Predictions of a model fitted to DFT for known or invented materials (not simulated directly)

With ML-r²SCAN+rVV10, we obtain for the Ru(10-10)/monolayer WSi₂N₄ contact a unrelaxed work of separation of 0.61 J/m².
Calculations on monolayer ZrSe3 on Ag(110) with ML-r²SCAN+rVV10 yield a unrelaxed work of separation of 1.18 J/m².
With ML-r²SCAN+rVV10, we obtain for the Al(110)/monolayer PdSe₂ contact a unrelaxed work of separation of 1.99 J/m².
Calculations on the ZrTe₂/monolayer α-In₂Se₃ (octahedral In down) contact with ML-r²SCAN+rVV10 yield a unrelaxed work of separation of 0.28 J/m².